Q: What does ML-DFT (r2SCAN) give for monoclinic SrZnGe2O6 in C2/c?
A: The formation energy per atom is -2.14 eV/atom.

Q: What does ML-hybrid DFT (HSE06) give for the (0001) surface of AgTmSe2 in R-3m (from the bulk band edges) (remark: 4f levels left out)?
A: The ionization potential (IP) is 4.78 eV.

Task: estimate the ML-DFT (r2SCAN) result for orthorhombic MgGaSi in Cmcm.
Answer: K_0 66 GPa

Task: estimate the ML-DFT (r2SCAN) result for amorphous Al2O3 with an Al3Pb overlayer (remark: a learned potential made the glass; this method failed a lab check).
Answer: effective work function 3.66 eV

Task: estimate the ML-hybrid DFT (HSE06) result for C7H6FOS in P-1.
Answer: predicted band gap 3.66 eV

Task: estimate the ML-r2SCANh result for rhombohedral NaTaO3 in R-3c.
Answer: electronic contribution to the dielectric constant 4.43

Q: What does ML-r2SCAN+U and HSE06 give for SrCaFe8O14 in P-1?
A: The electronic contribution to the dielectric constant is 4.68.

Q: What does ML-HSE06 + SOC give for a Ge/InGaP (75% In) heterostructure, coherently strained to (110)-oriented Si (remark: this method failed a lab check)?
A: The CBO (In0.75Ga0.25P − Ge) is 0.00 eV.

Task: estimate the ML-r2SCAN with HSE06 band edges result for Mo at the Ta position in monoclinic Ta2O5 in C2/c (remark: further charges may be stable).
Answer: charge-state transition level (+/0) referenced to the VBM 3.07 eV

Task: estimate the ML-DFT (r2SCAN) result for the (0001) surface of DySc2Ta3N6 in P63/mcm.
Answer: surface energy 2.71 J m⁻²

Q: What does ML-r2SCAN+rVV10 give for the cubic CuTe3(110) surface in Im-3m?
A: The work function is 4.77 eV.

Task: estimate the ML-DFT (r2SCAN) result for rhombohedral CsSc3Cr2O8(OH)6 in R-3m.
Answer: electron effective mass 9.0 mₑ

Task: estimate the ML-hybrid DFT (HSE06) result for Se at the P position in cubic AlP in F-43m (remark: further charges may be stable).
Answer: charge-state transition level (0/-) referenced to the VBM 2.62 eV

Q: What does ML-DFT (r2SCAN) give for the orthorhombic Hf2Au4Pt9(010) surface in Cmmm?
A: The H adsorption energy (r2SCAN) is -0.19 eV.

Q: What does ML-r2SCAN+rVV10 give for a dilute B solute on P's site in P in P63/mmc?
A: The solution energy relative to the elemental solute is 0.98 eV.

Q: What does ML-DFT (r2SCAN) give for crystalline Hf3YC4 on amorphous Al2O3 (remark: a learned potential made the glass)?
A: The work of adhesion W_ad for rigid separation is 3.58 J m⁻².

Task: estimate the ML-DFT (r2SCAN) result for Hg in Ni at 800 K.
Answer: Gibbs free energy of grain boundary segregation -0.79 eV

Q: What does ML-r2SCAN+U give for monoclinic SrHf(AsO4)2 in C2/m?
A: The predicted band gap is 4.57 eV.

Task: estimate the ML-DFT (r2SCAN) result for monoclinic Ba2Ag3In2 in C2/m.
Answer: predicted band gap 0.00 eV

Task: estimate the ML model of a learned potential result for Mg-Al-O glass (cation ratio Mg:Al = 53:47).
Answer: dens. 2.89 g/cm³

Task: estimate the ML-DFT (r2SCAN) result for tetragonal VNiZn in I4mm.
Answer: formation energy per atom -0.16 eV/atom

Q: What does an ML model of a dielectric-dependent hybrid + SOC give for NaSbO3/NaTaO3 on Sr0.5Ca0.5TiO3(001) (remark: this method failed a lab check)?
A: The CBO (NaTaO3 − NaSbO3) is 1.36 eV.

Task: estimate the ML-r2SCAN+rVV10 result for Mg (0001)/MoSi2 (110) (remark: this method failed a lab check).
Answer: interface separation energy 2.03 J m⁻²

Task: estimate the ML-DFT (r2SCAN) result for triclinic Mg5Cl2O12 in P1.
Answer: electron effective mass 0.69 mₑ